ML-r2SCAN+U+rVV10 gives NaTlNi2I8 (C2/m) a V/N of 36.0 Å³/atom.

ML-r2SCAN+U gives SrBiLaCaO6 (Pc, #7) (at 300 K) a four-phonon percentage of the total scattering rate of heat-carrying phonons of 12.0.

ML-r2SCAN+rVV10 predicts that VCaF7 (P-1, #2) has a volume magnetization μ0M of 0.006 T.

ML-r²SCAN predicts that Be2Rh (P4/mmm, #123) has a hyperbolic window width of 0.000 eV.

ML-r2SCAN+U predicts that NiCrO5V (C2/c, #15) (at 300 K) has a lattice contribution to the thermal conductivity of 11.5 W m-1 K-1.

ML-r2SCAN+U predicts that NiCuZn2Mg2F12 (P4_2nm, #102) has a F_vib including zero-point energy at 600 K of -74 meV atom⁻¹.

ML-r²SCAN gives Sc8Si3SbTe4 (R-3m, #166) a smallest intraband plasma frequency of 2.54 eV.

ML-r2SCAN+rVV10 gives Sr8As4OF2 (I4/mmm, #139) an energy separation to the next conduction band of 0.10 eV.

ML-r²SCAN gives SnCoTa (C2, #5) a stiffness coefficient c11 of 324 GPa.

ML-r²SCAN predicts that Mg4Ga3Sn (Imm2) has a minimum unscreened plasma energy over polarizations of 4.83 eV.

ML-HSE06 predicts that a fluorine-for-oxygen substitution in WO3 (P2_1/m, #11) (remark: further charges may be stable) has a trap depth Ec − Et (0/-) of 0.12 eV.

ML-r²SCAN gives LiMgP (P4/nmm) an energy separation to the next conduction band of 0.23 eV.